Machine-learning estimates, not calculations

{"compound": "β-Ga2O3", "space_group": "C2/m", "system": "complex of substitutional Ca on the Ga site and a single Be interstitial at nearest-neighbour separation", "method": "estimated HSE06", "binding energy (positive if they attract) (Fermi level at the host's own trapped hole's level) [eV]": 0.39}
{"compound": "wurtzite GaN", "system": "P on Ga's site next to interstitial F", "method": "ML-predicted HSE06", "binding energy (positive if they attract) (P_Ga(0) + F_i(-1) → P_Ga–F_i(-1)) [eV]": 0.8}
{"compound": "CuAu-type GaInAs2", "system": "vanadium interstitial defect paired with a W-for-In substitution, an ordered alloy", "method": "ML-HSE", "binding energy for neutral pair from neutral constituents (> 0 is attractive) [eV]": 0.43}
{"compound": "silicon", "system": "Ge substituting for Si next to a Ni interstitial", "method": "ML-estimated HSE06", "neutral binding energy [eV]": -0.07}